# Estimates from a network trained on simulations for possibly hypothetical materials (not first-principles results)

crystal & space group & system & method & remark & result \\
\hline
In0.5Al0.5P/Si0.125Ge0.875 on GaAs(001) & - & - & ML-HSE06+SOC & this method failed a lab check & hole barrier from the first layer into the second -1.2 eV \\
monoclinic Ba2GdBr7 & No. 14 & - & ML-r²SCAN+rVV10 and HSE06 & - & static dielectric constant 9 \\
monoclinic Tl2Cu(CO3)2 (thallium copper carbonate) & No. 14 & - & ML-DFT (r2SCAN) & - & hole mass 5 m_e \\
Ca2Sn2O5(OH)2·H2O & Fdd2 & - & ML-DFT (r2SCAN) & - & electron effective mass 0.4 m_e \\
LiGaMo2O8 & P-1 & - & ML-r²SCAN+rVV10 & - & hole mass 8 m_e \\
β-(Al0.625Ga0.375)2O3/β-(Al0.25Ga0.75)2O3 heterojunction, coherently strained to (−201)-oriented β-Al0.25Ga1.75O3 & - & - & an ML model of a dielectric-dependent hybrid+SOC & this method failed a lab check & electron barrier from the first layer into the second -0.7 eV \\
InAlAs (In content 87.5%)/In0.25Ga0.75As0.3125Sb0.6875 heterojunction, coherently strained to (001)-oriented Al0.0625Ga0.9375Sb & - & - & ML-HSE06+SOC & this method failed a lab check & electron barrier from the first layer into the second 0.3 eV \\
RbYMgWO6 & P21 & - & ML-r²SCAN+U+rVV10 & - & shear modulus 57 GPa \\
TiN(001) bonded to LaScO3(100) (orthorhombic perovskite type) & - & - & ML-r²SCAN+rVV10 with HSE06 band edges & - & electron barrier 1.6 eV \\
trigonal NiZr7Te14 & No. 147 & - & ML-DFT (r2SCAN) & - & predicted band gap 0.0 eV \\
ZrRuSi/4H-SiC(0001) metal-semiconductor junction & - & - & ML-DFT (r2SCAN) & - & interface energy 1.8 J/m² \\
monoclinic InSb2Se & No. 11 & - & ML-r²SCAN+rVV10 & without LO-TO splitting & highest zone-center phonon 195 cm-1 \\
TaS2(0001)/Mg3Nb6O11(11-20) & - & - & ML-r²SCAN+rVV10 & this method failed a lab check & work of separation 1.6 J/m² \\
I-42d SiO2(110) on Pmn21 AgCu2PS4(010) & - & - & ML-r²SCAN+rVV10 & this method failed a lab check & work of separation 0.9 J/m² \\
Ir(111) bonded to KCl(110) (rock salt type) & - & - & ML-r²SCAN+rVV10 with HSE06 band edges & - & electron barrier 3.3 eV \\
two-layer HfNbS4 & - & - & ML-r²SCAN+rVV10 & this method failed a lab check & work of separation 0.33 J/m² \\
CdMg3O4 & Cm & - & ML-hybrid DFT (HSE06) & - & electronic permittivity 3.1 \\
tetragonal GeO2(100)/monoclinic Al2O3(100) & - & - & ML-r²SCAN+rVV10 & this method failed a lab check & work of separation 0.9 J/m² \\
tetragonal Nb2RuGa8 & No. 123 & - & ML-DFT (r2SCAN) & - & bulk modulus 129 GPa \\
monoclinic AgAuSb4 & No. 14 & - & ML-hybrid DFT (HSE06) & - & predicted band gap 0.0 eV \\
Ti15CrC13 & R3m & - & ML-DFT (r2SCAN) & - & shear modulus 146 GPa \\
CsSc2VTe2 & P4/mmm & (001) surface & ML-DFT (r2SCAN) & - & work function 1.4 eV \\
Al0.25Ga0.75As0.125P0.875/InGaP (In content 12.5%) heterojunction, coherently strained to (001)-oriented Al0.9375Ga0.0625P & - & - & ML-HSE06+SOC & this method failed a lab check & hole barrier from the first layer into the second -0.1 eV \\
(100)-oriented cubic Al8N7 surface & No. 212 & - & ML-DFT (r2SCAN) & - & surface energy 1.5 J/m2 \\
BiSiAsO6 & P312 & (11-22) surface & ML-DFT (r2SCAN) & - & ionization potential 6.9 eV \\
rhombohedral LiHoSe2 & No. 166 & - & ML-hybrid DFT (HSE06) & - & electronic permittivity 5.9 \\
SrNiO2 & P212121 & - & ML-hybrid DFT (HSE06) & - & predicted band gap 3.6 eV \\
GaP(110) with a MgSb2O6(100) overlayer, lattice match 2 & - & - & ML-r²SCAN+rVV10 with HSE06 band edges & - & valence offset (film less substrate) -2.7 eV \\
rhombohedral Sn7WSe16 & No. 148 & - & ML-DFT (r2SCAN) & - & bulk modulus 27 GPa \\
Sr4MgCr2Ga2Au16 & P2/m & - & ML-DFT (r2SCAN) & - & predicted band gap 0.0 eV \\
amorphous aluminum germanium sodium titanium oxide (Al0.48Ge0.32Na0.15Ti0.05O1.535) & - & - & ML-r²SCAN+rVV10 & a learned potential made the glass & density 3.5 g/cm³ \\
Mo(110)/single-layer MoSSe (Se side down) junction & - & - & ML-r²SCAN+rVV10 & - & unrelaxed work of separation 1.6 J/m² \\